Machine-learning estimates for known or invented materials (not simulated directly)

Crystal & Space group & System & Theory & Remark & Result \\
\hline
a-Hf₀.₆₂Al₀.₂₄Sr₀.₁₄OxNy (N/(N+O) = 0.05) & - & - & ML-r2SCAN+rVV10 & a learned potential made the glass & E-modulus 129 GPa \\
Ba₀.₅Ca₀.₅Zr₀.₂₅Sn₀.₇₅O₃/Ca₀.₅Pb₀.₅Sn₀.₅Ti₀.₅O₃ (substrate: Ba₀.₅Sr₀.₅HfO₃(001)) & - & - & an ML model of a dielectric-dependent hybrid+SOC & this method failed a lab check & conduction band lineup (Ca₀.₅Pb₀.₅Sn₀.₅Ti₀.₅O₃ measured from Ba₀.₅Ca₀.₅Zr₀.₂₅Sn₀.₇₅O₃) -0.09 eV \\
ZnO (0001)/La₃S₄ interface & - & - & ML-r2SCAN with HSE06 band edges & this method failed a lab check & electron injection barrier -0.80 eV \\
Ir₆Mo₆Al₁₇Ti₂₇ & P4̄2m & - & ML-DFT (r2SCAN) & - & Drude plasma energy ħΩ_p 1.58 eV \\
K0.5Na0.5TaO3/KTaO3 on KTa0.75Nb0.25O3(001) & - & - & an ML model of a dielectric-dependent hybrid+SOC & this method failed a lab check & conduction band lineup (KTaO₃ measured from K₀.₅Na₀.₅TaO₃) -0.10 eV \\
Ag₂LiSbS₄ & Pmn2₁ & - & ML-hybrid DFT (HSE06) & - & electronic dielectric constant 5.49 \\
Dy5AuTl4 & P4/mmm & (110) surface & ML-DFT (r2SCAN) & - & E_vac − E_F 3.56 eV \\
Hf₂N₂S (011̄1) (P3̄m1) contacted by NiGe (001) (Pnma) & - & - & ML-r2SCAN+rVV10 with HSE06 band edges & this method failed a lab check & electron injection barrier 0.34 eV \\
RuMoV₃(301̄) & C2/m & - & ML-DFT (LDA) & - & surface energy per unit area 3.42 J/m2 \\
SrLaMnNbO6 & Pc & - & ML-hybrid DFT (HSE06) & - & estimated band gap 3.43 eV \\
Fe (110)/K-terminated KMgF₃ (001) interface & - & - & ML-r2SCAN+rVV10 & this method failed a lab check & work of separation W_sep 0.35 J/m2 \\
cadmium indium sulfide(101) & P4̄2m & from the bulk band edges & ML-r2SCAN+rVV10 & - & ionization energy 6.65 eV \\
In0.6875Al0.3125As/Cd0.125Mg0.875S0.625Se0.375 on InAs0.625P0.375(001) & - & - & ML-HSE06+SOC & this method failed a lab check & valence band lineup (In₀.₆₈₇₅Al₀.₃₁₂₅As measured from Cd₀.₁₂₅Mg₀.₈₇₅S₀.₆₂₅Se₀.₃₇₅) 1.63 eV \\
Ti₇GeO₁₆ & Immm & Geᵢ, at the chemical potential limit most favorable to the defect & ML-r2SCAN with HSE06 band edges & further charges may be stable & ΔH_f (E_F = E_VBM + E_g/2) -2.19 eV \\
BP (001)/Ti₂AlN interface & - & - & ML-r2SCAN with HSE06 band edges & this method failed a lab check & electron injection barrier 0.86 eV \\
K2HgBr4·H2O & Pbam & - & ML-DFT (r2SCAN) & without LO-TO splitting & maximum zone-center phonon frequency (no LO-TO splitting) 3699 cm-1 \\
Zn₂TlSc₂CsSeO₇ & P3̄m1 & - & ML-DFT (r2SCAN) & - & effective mass of holes 2.23 m_e \\
AgYCs₂I₃Cl₃ & Fm3̄m & - & ML-r2SCAN+rVV10 & - & estimated band gap 3.57 eV \\
a-Ge₁₈Sb₅Se₇₇ & - & - & ML-DFT (r2SCAN) & a learned potential made the glass & dielectric constant κ (static) 9.2 \\
LaAs2 & Pnma & (100) surface & ML-DFT (r2SCAN) & - & E_vac − E_F 3.82 eV \\
Na2RaCoV2O8 & P-3 & - & ML-r2SCAN+U & - & shear modulus μ 35.6 GPa \\
C7H7CdINO & P212121 & - & ML-r2SCAN+rVV10 & - & CBM effective mass 6.5 m_e \\
amorphous Ge28As10Te55S7 & - & - & ML-DFT (r2SCAN) & a learned potential made the glass & dielectric constant κ (static) 22.5 \\
Ge₂AlBS₄ & P2₁/c & - & ML-HSEsol & - & estimated band gap 1.56 eV \\
a-Ti₀.₈W₀.₁₂Zr₀.₀₈O₂.₁₂ & - & - & ML-r2SCAN+rVV10 & a learned potential made the glass & dens. 4.52 g/cm3 \\
titanium dioxide & Pnma & substitutional vanadium on the Ti site & ML-r2SCAN with HSE06 band edges & further charges may be stable & trap level E_t − E_v (+1/0) 2.27 eV \\
Cu (110) contact to MoSi₂N₄ monolayer & - & - & ML-r2SCAN+rVV10 with HSE06 band edges & this method failed a lab check & electron injection barrier 0.00 eV \\
AlGaAs₂ (110)/LaRh₃ interface & - & - & ML-DFT (r2SCAN) & - & areal energy density of the interface -0.32 J/m2 \\
crystalline IrNb/amorphous Al₂O₃ & - & - & ML-DFT (r2SCAN) & a learned potential made the glass; this method failed a lab check & effective work function of the metal on the dielectric 4.39 eV \\
a-As₃₁Ge₃₈Se₃₁ & - & - & ML-r2SCAN+rVV10 & a learned potential made the glass & dens. 4.81 g/cm3 \\
CdCu₂SiSe₄ & I4̄2m & Mg_{Cu} & ML-r2SCAN+rVV10 with HSE06 band edges & further charges may be stable & trap level E_t − E_v (+1/0) 1.48 eV \\
TiY₂O₅ & Pnma & Hᵢ & an ML model of the study of a defect (r2SCAN, against HSE06's band edges) & further charges may be stable & defect formation energy (DFE) with E_F at the center of the band gap, under defect-favoring growth conditions 0.64 eV \\